Rough figures, taken from calculations and perturbed at random

According to approximate HSE06, interstitial S atoms with charge -2 in HfO2 (polar orthorhombic) has a migration energy (along [0 0 1]) of 0.9 eV.